Estimates, from a fitted model

ML-estimated temperature of fusion [K]
AsCl<sub>9</sub>Cs<sub>2</sub>Ru, 555
Cs<sub>3</sub>Pb<sub>3</sub>W<sub>2</sub>Br<sub>9</sub>Cl<sub>12</sub>, 621
TiGeTe<sub>2</sub>, 1146
hexagonal ScN<sub>2</sub> (space group P6<sub>3</sub>/mmc), 1891
Mn13Ir4, 1807
Ca<sub>2</sub>As, 1824
ZrF0.46Cl0.54O0.43, 1496
Sb<sub>3</sub>Se<sub>4</sub>, 851
K<sub>2</sub>CuSe<sub>3</sub>I, 799
Ti<sub>0.52</sub>Mn<sub>2.48</sub>, 1474
V<sub>6</sub>LiTe<sub>2</sub>, 1620
Ce4As3, 2062
Ca<sub>3</sub>CdBr<sub>2</sub>Cl<sub>6</sub>, 914
Ag3As (space group P63/mmc), 937
Mn<sub>0.94</sub>Fe<sub>0.06</sub>Br<sub>2</sub>, 891
Al<sub>2</sub>Br<sub>9</sub>Sm, 545